Predictions of a model fitted to DFT for materials that may not exist (not simulated directly)

| Formula | Space group | System | Functional | Remark | Result |
|---|---|---|---|---|---|
| BeGaB<sub>3</sub>O<sub>7</sub>(21-30) | #186 | from the bulk band edges | ML-r2SCAN+U | - | E<sub>vac</sub> − E<sub>VBM</sub> 8.4 eV |
| Zr | #229 | isolated Ga impurity | ML-DFT-r2SCAN | - | ΔH<sub>sol</sub> (elemental solute reference) -0.9 eV |
| Cs3CaFe2Ge3 | C2 | - | ML-DFT-r2SCAN | - | bulk elastic modulus 18 GPa |
| Fe<sub>6</sub>CoGa | #166 | - | ML-DFT-r2SCAN | - | shear elastic modulus 80 GPa |
| CaBi<sub>2</sub>O<sub>4</sub> | #2 | oxygen diffusing interstitially, path: the easiest | ML-r2SCAN on a learned potential's paths | - | barrier height for migration 0.8 eV |
| Si<sub>0.03125</sub>Ge<sub>0.96875</sub>–In<sub>0.8125</sub>Ga<sub>0.1875</sub>As<sub>0.6875</sub>P<sub>0.3125</sub> heterointerface, (110) orientation, at the in-plane lattice constant of InP | - | - | ML-HSE06 with spin–orbit coupling | this method failed a lab check | valence band offset ΔE<sub>v</sub> (positive if lower in In<sub>0.8125</sub>Ga<sub>0.1875</sub>As<sub>0.6875</sub>P<sub>0.3125</sub>) 0.7 eV |
| Y<sub>6</sub>Sc<sub>9</sub>Ti<sub>5</sub>(20-21) | #194 | - | ML-DFT-r2SCAN | - | E<sub>vac</sub> − E<sub>F</sub> 3.2 eV |
| amorphous La49Ti35Zr10Ta6 oxide | - | - | ML-r2SCAN+rVV10 | a learned potential made the glass | E<sub>form</sub> -3.6 eV/atom |
| K<sub>2</sub>Co<sub>2</sub>Si<sub>8</sub>O<sub>19</sub> | #5 | - | ML-DFT-r2SCAN | - | static relative permittivity 5.9 |
| Li<sub>3</sub>Mg<sub>2</sub>NpS<sub>6</sub>(001) | #12 | - | ML-DFT-r2SCAN | - | E<sub>vac</sub> − E<sub>VBM</sub> 4.7 eV |
| PdV2O6 | P-1 | - | ML-DFT-HSE06 | - | estimated VBM–CBM gap 2.1 eV |
| BeZn<sub>2</sub>Te<sub>3</sub> | #43 | substitutional fluorine impurity at the tellurium site, in the growth that favours it most | ML-r2SCAN with HSE06 band edges | further charges may be stable | defect formation energy at mid-gap 2.5 eV |
| Ba<sub>8</sub>Sc<sub>3</sub>Sb<sub>5</sub>O<sub>24</sub> | #221 | at 300 K | ML-DFT-r2SCAN | - | κ<sub>L</sub> (isotopically pure) 5 W/m·K |
| zinc(10-10)/single-layer tin monosulfide junction | - | - | ML-r2SCAN+rVV10 with HSE06 band edges | this method failed a lab check | electron Schottky barrier 0.9 eV |
| HfPd<sub>3</sub> in contact with gallium nitride (10-10) | - | - | ML-r2SCAN with HSE06 band edges | this method failed a lab check | electron Schottky barrier 0.9 eV |
| Tl3LaSe3 | P21/m | - | ML-DFT-HSE06 | - | estimated VBM–CBM gap 1.6 eV |
| GaAs<sub>0.4375</sub>Sb<sub>0.5625</sub>–MgS<sub>0.5</sub>Se<sub>0.1875</sub>Te<sub>0.3125</sub> heterointerface, (001) orientation, at the in-plane lattice constant of InP | - | - | ML-HSE06 with spin–orbit coupling | this method failed a lab check | conduction band offset ΔE<sub>c</sub> (positive if lower in GaAs<sub>0.4375</sub>Sb<sub>0.5625</sub>) 0.6 eV |
| PbBi<sub>6</sub>Te<sub>10</sub> | #166 | - | ML-r2SCAN+rVV10 | - | formation enthalpy -0.3 eV/atom |
| Ag<sub>3</sub>Nb–zirconia interface, with 4.5 O/nm² at the interface | - | - | ML-DFT-r2SCAN | a learned potential made the glass | ideal work of separation with unrelaxed surfaces 2.8 J m-2 |
| trigonal zirconium disulfide (0001) on top of cubic boron phosphide (110) | - | - | ML-r2SCAN+rVV10 with HSE06 band edges | - | valence band offset ΔE<sub>v</sub> (positive if lower in BP) -0.5 eV |
| TlAlO2(OH)2 | Pc | - | ML-r2SCAN+rVV10 | - | formation enthalpy -1.7 eV/atom |
| Lu<sub>0.7</sub>In<sub>0.3</sub>O<sub>1.5</sub>/gallium nitride interface | - | - | ML-r2SCAN with hybrid band edges | a learned potential made the glass; this method failed a lab check | conduction band offset ΔE<sub>c</sub> (positive if lower in GaN) -0.1 eV |
| Ta4WO13 | P1 | - | ML-DFT-r2SCAN | - | formation enthalpy -2.9 eV/atom |
| SrRh | Cmcm | - | ML-DFT-r2SCAN | - | ω<sub>p</sub> 3.3 eV |